Crystal & Theory & Remark & DC dielectric constant \\
\hline
amorphous Si59Se41 & ML-r2SCAN & a learned potential made the glass & 9.0 \\
melt-quenched amorphous HfAlO$_x$N$_y$ (Hf:Al = 93:7, O:N = 66:34) & ML-r2SCAN & a learned potential made the glass & 22.6 \\
amorphous Ta81Mg19 oxide & ML-r2SCAN & a learned potential made the glass & 17.5 \\
melt-quenched amorphous Si$_{0.82}$Sr$_{0.18}$O$_{1.82}$ & ML-r2SCAN & a learned potential made the glass & 5.68 \\
melt-quenched amorphous Ge$_{0.57}$Nb$_{0.35}$Ti$_{0.08}$O$_{2.175}$ & ML-r2SCAN & a learned potential made the glass & 10.3 \\
melt-quenched amorphous Hf$_{0.57}$Al$_{0.29}$Y$_{0.14}$O$_{1.785}$ & ML-r2SCAN & a learned potential made the glass & 16.4 \\
melt-quenched amorphous Ca$_{39}$Co$_{12}$Si$_{49}$ (ρ = 2.555 g/cm³) & ML-r2SCAN & a learned potential made the glass & 16.1 \\
melt-quenched amorphous H$_{40}$N$_{26}$Zr$_{34}$ (ρ = 2.353 g/cm³) & ML-r2SCAN & a learned potential made the glass & 18.4 \\
melt-quenched amorphous Zn$_{0.55}$In$_{0.25}$W$_{0.2}$O$_{1.525}$ & ML-r2SCAN & a learned potential made the glass & 15.2 \\
amorphous Al19S81 & ML-r2SCAN & a learned potential made the glass & 6.15 \\
melt-quenched amorphous B$_{0.55}$Al$_{0.45}$O$_{1.5}$ & ML-r2SCAN & a learned potential made the glass & 5.53 \\
melt-quenched amorphous SiGePO$_x$N$_y$ (Si:Ge:P = 63:32:5, O:N = 93:7) & ML-r2SCAN & a learned potential made the glass & 4.70 \\
aluminum silicon strontium oxide glass (Si/(Al+Si+Sr) = 0.2, Sr/(Al+Si+Sr) = 0.15) & ML-r2SCAN & a learned potential made the glass & 8.0 \\
melt-quenched amorphous Si$_{0.47}$Al$_{0.38}$Ge$_{0.15}$O$_{1.81}$ & ML-r2SCAN & a learned potential made the glass & 5.44 \\
melt-quenched amorphous Ga$_{28}$Sb$_{15}$Si$_{15}$Te$_{42}$ & ML-r2SCAN & a learned potential made the glass & 18.1 \\
amorphous Si66C26O8 at 2.358 g/cm³ & ML-r2SCAN & a learned potential made the glass & 14.7 \\
melt-quenched amorphous Ge$_{10}$P$_6$Se$_{84}$ & ML-r2SCAN & a learned potential made the glass & 8.5 \\
melt-quenched amorphous N$_5$Si$_{69}$Ta$_6$W$_{20}$ (ρ = 2.205 g/cm³) & ML-r2SCAN & a learned potential made the glass & 17.9 \\
melt-quenched amorphous Y$_{0.36}$Si$_{0.35}$Hf$_{0.29}$O$_{1.82}$ & ML-r2SCAN & a learned potential made the glass & 12.8 \\
melt-quenched amorphous Ge$_{18}$S$_{27}$Se$_{55}$ & ML-r2SCAN & a learned potential made the glass & 6.63 \\
melt-quenched amorphous Te$_{0.39}$Bi$_{0.27}$Zr$_{0.26}$Hf$_{0.08}$O$_{1.865}$ & ML-r2SCAN & a learned potential made the glass & 20.4 \\
melt-quenched amorphous Al$_{0.62}$Mg$_{0.17}$La$_{0.14}$Nb$_{0.07}$O$_{1.485}$ & ML-r2SCAN & a learned potential made the glass & 12.3 \\
melt-quenched amorphous Al$_{37}$H$_{48}$N$_{15}$ (ρ = 1.779 g/cm³) & ML-r2SCAN & a learned potential made the glass & 6.65 \\
melt-quenched amorphous Te$_{0.6}$Zn$_{0.29}$Al$_{0.11}$O$_{1.655}$ & ML-r2SCAN & a learned potential made the glass & 16.0 \\
amorphous B93Nb7 oxide & ML-r2SCAN & a learned potential made the glass & 4.27 \\
melt-quenched amorphous As$_{23}$Se$_{63}$W$_{14}$ & ML-r2SCAN & a learned potential made the glass & 11.2 \\
melt-quenched amorphous SiAlO$_x$N$_y$ (Si:Al = 92:8, O:N = 80:20) & ML-r2SCAN & a learned potential made the glass & 4.86 \\
melt-quenched amorphous Si$_{0.47}$Nb$_{0.38}$K$_{0.15}$O$_{1.965}$ & ML-r2SCAN & a learned potential made the glass & 9.0 \\
amorphous Ge38Sb14Se26S22 & ML-r2SCAN & a learned potential made the glass & 20.0 \\
melt-quenched amorphous Zn$_{0.38}$Ga$_{0.28}$Sn$_{0.2}$In$_{0.14}$O$_{1.41}$ & ML-r2SCAN & a learned potential made the glass & 13.8 \\
melt-quenched amorphous Ta$_{0.8}$Y$_{0.16}$Al$_{0.04}$O$_{2.3}$ & ML-r2SCAN & a learned potential made the glass & 18.0 \\
amorphous Si73La19Co8 oxynitride with 45% N & ML-r2SCAN & a learned potential made the glass & 11.0 \\